A fitted model's guesses for real and hypothetical materials (not simulated directly):

1. monoclinic LiSbBr6 [P2]: ML-HSE06 estimated energy band gap 1.87 eV
2. tetragonal Cu2MgO4 [I4_1/a]: ML-DD-r²SCANH with spin-orbit coupling estimated energy band gap 2.01 eV
3. orthorhombic Cu2SnIn2S5 [C222_1]: ML-HSE06 estimated energy band gap 1.17 eV
4. Li3MnIn2AsS5 [C2/c]: ML-HSEsol estimated energy band gap 1.42 eV
5. tetragonal BeTiN2 [I-42d]: an ML model of an optimally tuned hybrid estimated energy band gap 3.45 eV
6. monoclinic K16Sn11PoSe9S17 [Cm]: ML-HSE06 estimated energy band gap 2.23 eV
7. Sr2NiTeO6 [P21/c]: ML-HSE06 estimated energy band gap 3.90 eV
8. orthorhombic Ba3CoGe2O8 [Pmc2_1]: ML-HSE06 estimated energy band gap 4.22 eV
9. cubic Y11Mg23BiSb4As [Fm-3m]: ML-HSE06 estimated energy band gap 0.00 eV
10. monoclinic Na6Sn2O7 [C2/c]: ML-GW (G0W0@r²SCAN) estimated energy band gap 4.52 eV
11. orthorhombic Li4Hf3Mg3MnS12 [Imma]: ML-HSE06 estimated energy band gap 1.47 eV
12. rhombohedral Y2Ga2O [R-3m]: ML-HSE06 estimated energy band gap 0.00 eV